## interface of KTa0.25Nb0.75O3 with KTaO3, coherently strained to (001)-oriented CaSnO3
an ML model of a dielectric-dependent hybrid + SOC results
remark: this method failed a lab check
electron barrier from the first layer into the second: 0.58 eV

## interface of Sr0.5Ca0.5TiO3 with SrTi0.25Ge0.75O3, coherently strained to (001)-oriented AgTaO3
an ML model of a dielectric-dependent hybrid + SOC results
remark: this method failed a lab check
electron barrier from the first layer into the second: 0.39 eV

## interface of K0.5Na0.5TaO3 with LaAl0.25Sc0.75O3, coherently strained to (001)-oriented Ca0.5Pb0.5SnO3
an ML model of a dielectric-dependent hybrid + SOC results
remark: this method failed a lab check
electron barrier from the first layer into the second: 2.52 eV

## interface of Sr0.5Pb0.5Zr0.5Hf0.5O3 with SrZr0.25Sn0.75O3, coherently strained to (001)-oriented Sr0.5Pb0.5Zr0.5Hf0.5O3
an ML model of a dielectric-dependent hybrid + SOC results
remark: this method failed a lab check
electron barrier from the first layer into the second: -0.47 eV